## ZrTiNi2 (Amm2)
ML-r²SCAN, from the Fermi surface results
mean plasma frequency: 3.3 eV

## Y₃Co₃Ga₈ (R3̄m)
ML-r2SCAN results
bare plasma frequency ω_pl: 2.2 eV